# Values estimated by a neural network

ML-r²SCAN run on ZrNbSn in I4/mmm finished: Poisson ratio = 0.35
ML-r²SCAN+rVV10 run on Cu(111)/B-terminated TiB2(0001) interface (remark: this method failed a lab check) finished: equilibrium contact angle = 0 deg
ML-r²SCAN run on Al2 Ge1 Mo1 O8 in I-4 finished: first-order pressure coefficient of the electronic gap = 17 meV/GPa
ML-r²SCAN+U run on magnesium lanthanum calcium oxide (Mg30LaCaO32) in P4/mmm finished: effective mass of electrons in the (001) plane = 0.5 mₑ
ML-r²SCAN run on vanadium titanium nitride (V4TiN4) in R-3m finished: atomic volume = 9.3 Å³ per atom
ML-r²SCAN run on Ti-Au compound Ti8Au in I4/mmm finished: elastic stiffness constant C66 = 24 GPa
ML-r²SCAN run on Y-Ni-Pb compound Y4Ni3Pb4 in R3 finished: maximum plasma frequency = 2.8 eV
ML-r²SCAN run on Ag4 P2 S6 in C2/m, at 300 K finished: four-phonon percentage of the total scattering rate of heat-carrying phonons = 28